Surrogate-model predictions

1. Mo with Zn in solid solution (650 K): ML-DFT-r2SCAN ΔG_seg at grain boundaries -0.55 eV
2. Hf in Pt at 700 K: ML-DFT-r2SCAN ΔG_seg at grain boundaries -0.04 eV